Estimated by a model fitted to DFT

| Compound | Theory | Remark | Interfacial work of separation [J/m²] |
|---|---|---|---|
| HoHg(110) on Mg₂Si(110) | ML-predicted r²SCAN+rVV10 | this method failed a lab check: work of separation | 1.79 |
| NbIr(110) on CoGe₂(201) | ML-predicted r²SCAN+rVV10 | - | 4.07 |
| CsICl₂(01-12) on Li₂PdO₂(001) | ML-predicted r²SCAN+rVV10 | - | 0.27 |
| Au(111) on cubic BN(111)B | ML-predicted r²SCAN+rVV10 | this method failed a lab check: work of separation | 1.45 |
| P6222 NbSi2(10-10) on Pna21 BiInO3(100) | ML-predicted r²SCAN+rVV10 | this method failed a lab check: work of separation | 2.17 |
| Fm-3m K2PtCl6(111) on P-3m1 CaMg2N2(0001) | ML-predicted r²SCAN+rVV10 | - | 0.7 |
| CuBS₂(103) on RuAl₂(111) | ML-predicted r²SCAN+rVV10 | - | 1.93 |
| NbGe₂(10-10) on BeTe(110) | ML-predicted r²SCAN+rVV10 | this method failed a lab check: work of separation | 1.18 |
| P63/mmc Ta3AlC2(0001) on Pm-3n Nb3Ge(100) | ML-predicted r²SCAN+rVV10 | - | 4.85 |
| Pbam Y4C5(010) on Im-3m W(100) | ML-predicted r²SCAN+rVV10 | - | 4.34 |
| Ag(111) bonded to YTaO₄(−111) | ML-predicted r²SCAN+rVV10 | this method failed a lab check: a work of adhesion's change between two substrates | 0.6 |
| YAg(110) on TbMg(100) | ML-predicted r²SCAN+rVV10 | - | 2.14 |
| ThSe(100) on Cu₃Al(001) | ML-predicted r²SCAN+rVV10 | - | 2.06 |
| TiGe₂(111) on Ni(111) | ML-predicted r²SCAN+rVV10 | - | 3.02 |
| Fd-3m YPt2(110) on Pm-3m LaZn(100) | ML-predicted r²SCAN+rVV10 | - | 3.31 |
| Ta₂Ni(110) on Al(111) | ML-predicted r²SCAN+rVV10 | - | 5.17 |